Predictions of a model fitted to DFT for real and hypothetical materials (not first-principles results):

ML-r2SCAN+rVV10 gives CuZn(110) bonded to B-type pentoxide-type Nb<sub>2</sub>O<sub>5</sub>(110) (remark: this method failed a lab check) a work of separation of 0.83 J/m².

ML-r²SCAN predicts that orthorhombic Mg<sub>2</sub>Sc<sub>5</sub>Al<sub>5</sub>Ni<sub>6</sub>Au<sub>6</sub> in #65 has a plasma frequency of 3.97 eV.